According to ML-r2SCAN+U, Sr2YFe3O8 (space group P4/mmm) (remark: without LO-TO splitting) has a top optical phonon of 704 cm⁻¹.